compound	space group	case	method	remark	result
CuS2/AlN(000-1) Schottky contact	-	-	ML-r2SCAN with HSE06 band edges	this method failed a lab check	electron barrier 3.49 eV
ordered GeSe0.25S0.75	P-1	F_Se, under the most favorable growth conditions for the defect	ML-r2SCAN+rVV10 with HSE06 band edges	further charges may be stable	formation energy with Fermi level in mid gap 1.25 eV
Cu2CdSiTe4	I-4	(100) surface	an ML model of the study of adsorption in HSE06+D4 (starting from r2SCAN's structures)	-	adsorption energy of H by HSE06+D4 -0.13 eV
NiSi2(111)/single-layer ZrNCl contact	-	-	ML-r2SCAN+rVV10 with HSE06 band edges	this method failed a lab check	electron barrier 0.25 eV
Zr4MgCa23O32	Cmmm	-	ML-r2SCAN	-	electronic permittivity by r2SCAN 3.46
ZrSi/GaN(0001) Schottky contact	-	-	ML-r2SCAN with HSE06 band edges	this method failed a lab check	electron barrier 0.73 eV
Sn0.7Al0.22In0.08Ox glass	-	-	ML-r2SCAN with HSE06's shift	a learned potential made the glass; this method failed a lab check	estimated Tauc gap 2.53 eV
Al2CTe	I-42d	-	ML-r2SCAN	-	static dielectric constant 12.7
amorphous Sb15Si12S73	-	-	ML-r2SCAN+rVV10	a learned potential made the glass	density 2.72 g/cm³
TaIrTi6Sr16O32	P2/m	-	ML-r2SCAN	-	static dielectric constant 42.5
Ta0.43Ti0.34Ba0.23Ox glass	-	-	ML-r2SCAN with HSE06's shift	a learned potential made the glass; this method failed a lab check	estimated Tauc gap 4.43 eV
tetragonal MoO2(100) on CuInSe2(110)	-	-	ML-r2SCAN+rVV10	this method failed a lab check	work of separation 0.44 J/m²
CoGa3/Cd2SeTe(001) Schottky contact	-	-	ML-r2SCAN with HSE06 band edges	this method failed a lab check	electron barrier -0.04 eV
Mn2V3Si3	P6_3/mcm	manganese–vanadium anti-site defect pair, charge: 0	ML-r2SCAN	-	energy to exchange two nearby atoms 0.78 eV
V3B2(100) on rhombohedral Al2O3(11-23)	-	-	ML-r2SCAN+rVV10	this method failed a lab check	work of separation 2.78 J/m²
Zr	P6_3/mmc	molybdenum dissolved at low concentration	ML-r2SCAN	-	heat of solution from its element 1.24 eV
Te2SO3	P21	-	ML-r2SCAN+rVV10	-	estimated band gap 2.11 eV
Pnnm PtO2(010) on R-3c Al2O3(0001)	-	-	ML-r2SCAN+rVV10 with HSE06 band edges	-	valence offset (film less substrate) 0.47 eV
Nb5B2As	I4/mcm	-	ML-r2SCAN	-	plasma frequency 3.00 eV
largely disordered BaPt/a-HfO2	-	-	ML-r2SCAN	a learned potential made the glass; this method failed a lab check	effective work function 3.40 eV
Hf3Te2(001)/BaZnO2(10-10) interface	-	-	ML-r2SCAN+rVV10 with HSE06 band edges	this method failed a lab check	electron barrier 1.88 eV
Sc3C2Cl	P-3m1	(0001) surface	ML-r2SCAN	-	ionization potential 4.48 eV
PbSe(111)/CdZnTe2(100) [zincblende (110)] heterostructure	-	-	ML-r2SCAN+rVV10 with HSE06 band edges	-	valence offset (film less substrate) 0.74 eV
Tl(0001) on LaScO3(001) (orthorhombic perovskite structure)	-	-	ML-r2SCAN+rVV10	this method failed a lab check	work of separation 0.58 J/m²
AgLaTe2	P2_1/c	-	ML-r2SCAN	-	bulk modulus 45.6 GPa
I41md NbAs(001) on Cm ScAl3N4(010) [wurtzite (11-20)]	-	-	ML-r2SCAN+rVV10	this method failed a lab check	work of separation 2.62 J/m²
SnMgYLuO6	P2_1	Zr_Lu	ML-r2SCAN with HSE06 band edges	further charges may be stable	transition level above valence band (+1/0) 5.04 eV
Nb3Mg4Ca2N9	C2/m	(10-1) slab	ML-r2SCAN	-	ionization potential 3.94 eV
ordered Hf0.5Ti0.5Ni	Pmma	(100) slab	ML-r2SCAN	-	surface energy 2.02 J/m2
V2MoO8	P21/m	-	ML-r2SCAN+U	-	formation energy -2.13 eV/atom
CrTi	Fd-3m	(110) slab	ML-r2SCAN+rVV10	-	surface energy 2.33 J/m2
Fr2GeB4O9	C2	-	ML-HSE06	-	estimated band gap 5.90 eV